Approximate values from a learned model (not first-principles results).

film of dicalcium nitride on 3C-SiC(001) by ML-r2SCAN with HSE06 band edges (remark: this method failed a lab check) → electron barrier height 0.6 eV
film of yttrium dicarbide on gallium nitride (000-1) by ML-r2SCAN with HSE06 band edges (remark: this method failed a lab check) → electron barrier height 0.7 eV
film of WNi4 on silicon(001) by ML-r2SCAN with HSE06 band edges (remark: this method failed a lab check) → electron barrier height 0.5 eV
Ca5Ge3 on Ga2AsSb(001) by ML-r2SCAN with HSE06 band edges (remark: this method failed a lab check) → electron barrier height 0.0 eV
film of ScNi2Ga on gallium nitride (0001) by ML-r2SCAN with HSE06 band edges (remark: this method failed a lab check) → electron barrier height 0.9 eV
film of HfZn2 on germanium(001) by ML-r2SCAN with HSE06 band edges (remark: this method failed a lab check) → electron barrier height 0.4 eV
film of YNi3 on AlGaN2(000-1) by ML-r2SCAN with HSE06 band edges (remark: this method failed a lab check) → electron barrier height 2.1 eV
film of ZrNi2Ga on H-terminated diamond(110) by ML-r2SCAN with HSE06 band edges (remark: this method failed a lab check) → electron barrier height 4.8 eV
film of Ni5Ga3 on aluminum antimonide (001) by ML-r2SCAN with HSE06 band edges (remark: this method failed a lab check) → electron barrier height 1.0 eV
film of WNi4 on H-terminated diamond(001) by ML-r2SCAN with HSE06 band edges (remark: this method failed a lab check) → electron barrier height 4.9 eV
film of MnNi3 on boron arsenide (001) by ML-r2SCAN with HSE06 band edges (remark: this method failed a lab check) → electron barrier height 1.3 eV
film of lanthanum monoselenide on Ga2AsP(001) by ML-r2SCAN with HSE06 band edges (remark: this method failed a lab check) → electron barrier height 1.2 eV